Formula, Space group, Case, Theory, Result
O6PtSbSc, No. 102, at 300 kelvin, ML-DFT-r2SCAN, percentage of lattice thermal conductivity from wave-like tunnelling 1.1
CuH8C10O4F6, No. 2, -, ML-r2SCAN+rVV10 shifted to the HSE06 gap, direct absorption onset at α = 1 μm⁻¹ 4.61 eV
CdO8W2Yb, No. 13, -, ML-DFT-r2SCAN, estimated electronic band gap Eg with SOC included 0.00 eV
ZnGaSbS, R3m, -, ML-DFT-r2SCAN, largest longitudinal piezoelectric stress constant 0.19 C/m2